R-3 ZnPtF6(01-12) on I-4 Cu2ZnSnS4(001)
functional: ML-r2SCAN+rVV10 with HSE06 band edges
valence offset (film less substrate): -2.81 eV

NiWO₄ (120)/SiO₂ (100) [I4̄2d] interface
functional: ML-r2SCAN+rVV10 with HSE06 band edges
valence offset (film less substrate): 1.26 eV

P42/mnm MgSb2O6(001) on P63/mmc MoTe2(0001)
functional: ML-r2SCAN+rVV10 with HSE06 band edges
valence offset (film less substrate): -1.96 eV

Fm-3m Na2S(111) on P21/c Ca3WO6(001)
functional: ML-r2SCAN+rVV10 with HSE06 band edges
valence offset (film less substrate): 1.11 eV

CaMg₂Sb₂ (0001)/CdTe (110) interface
functional: ML-r2SCAN+rVV10 with HSE06 band edges
valence offset (film less substrate): 0.74 eV

P21/c TaON(111) on Fm-3m Tl2PtCl6(100)
functional: ML-r2SCAN+rVV10 with HSE06 band edges
valence offset (film less substrate): -0.04 eV

TbVO₄ (110)/monoclinic Al₂O₃ (100) interface
functional: ML-r2SCAN+rVV10 with HSE06 band edges
remark: 4f levels left out
valence offset (film less substrate): -1.10 eV

BaF₂ (111)/BiNbO₄ (010) interface
functional: ML-r2SCAN+rVV10 with HSE06 band edges
valence offset (film less substrate): -3.06 eV

LiF (100)/4H SiC (112̄0) interface
functional: ML-r2SCAN+rVV10 with HSE06 band edges
valence offset (film less substrate): -5.83 eV

CaZnF₄ (001)/Cu₂ZnSnS₄ (100) interface
functional: ML-r2SCAN+rVV10 with HSE06 band edges
valence offset (film less substrate): -4.65 eV

Ar (111)/Cu₂ZnGeSe₄ (101) interface
functional: ML-r2SCAN+rVV10 with HSE06 band edges
valence offset (film less substrate): -5.58 eV

BeO (112̄0)/SrMoO₄ (001) interface
functional: ML-r2SCAN+rVV10 with HSE06 band edges
valence offset (film less substrate): 0.57 eV

LiF (100)/K₂PdCl₄ (100) interface
functional: ML-r2SCAN+rVV10 with HSE06 band edges
valence offset (film less substrate): -3.66 eV

YCrO₃ (110)/BaSnO₃ (110) interface
functional: ML-r2SCAN+rVV10 with HSE06 band edges
valence offset (film less substrate): 1.11 eV

RuAl₂ (001)/AlInP₂ (100) [zincblende (110)] interface
functional: ML-r2SCAN+rVV10 with HSE06 band edges
valence offset (film less substrate): 1.41 eV

Pm-3m BaZrO3(110) on I-42d CuInSe2(110), fit 2
functional: ML-r2SCAN+rVV10 with HSE06 band edges
valence offset (film less substrate): -2.62 eV